formula; space group; theory; remark; ω_max(Γ) [cm-1]
Ag2Cr3Zr4Si3O24; C2; ML-r2SCAN meta-GGA; without LO-TO splitting; 1084
Ag2BeGeTe4; No. 82; ML-r²SCAN+rVV10; without LO-TO splitting; 425